Estimated by a model fitted to DFT

Formula	Method	Remark	Result
Fm-3m YP(100) grown on Pm-3m HfIr3(111)	estimated r2SCAN+rVV10	-	interface separation energy 2.78 J m⁻²
R-3m Ba2NF(01-12) on P-3m1 La2O2S(0001)	estimated r2SCAN+rVV10	-	interface separation energy 0.35 J m⁻²
Pm-3m NbRh3(100) on Cmcm TiSi2(010)	estimated r2SCAN+rVV10	-	interface separation energy 4.82 J m⁻²
R-3m TlErS2(0001) grown on F-43m BAs(111)B	estimated r2SCAN+rVV10	-	interface separation energy 0.3 J m⁻²
Pm-3m NdZn(100) grown on Fm-3m Al(110)	estimated r2SCAN+rVV10	-	interface separation energy 2.54 J m⁻²
P4/mmm Ba2Nb5O9(001) on Fm-3m LiCl(100)	estimated r2SCAN+rVV10	this method failed a lab check: work of separation	interface separation energy 0.81 J m⁻²
Cr(110)–GeO2(0001) (quartz type) interface	estimated r2SCAN+rVV10	this method failed a lab check: a work of adhesion's change between two substrates	work of interfacial separation per unit area 1.66 J m⁻²
C2/m BaBiO3(10-1) grown on I-42d CuInTe2(110)	estimated r2SCAN+rVV10	-	interface separation energy 1.12 J m⁻²
I4/mmm In(001) grown on Pm-3m LaPb3(100)	estimated r2SCAN+rVV10	-	interface separation energy 1.3 J m⁻²
Pm-3m RbCaF3(100) on P42/mnm TiO2(100)	estimated r2SCAN+rVV10	-	interface separation energy 0.69 J m⁻²
Fm-3m CoSi2(110) grown on I4_1/amd In2S3(001)	estimated r2SCAN+rVV10	this method failed a lab check: work of separation	interface separation energy 1 J m⁻²
Fm-3m GeTe(110) on Fm-3m LiCl(100)	estimated r2SCAN+rVV10	-	interface separation energy 0.25 J m⁻²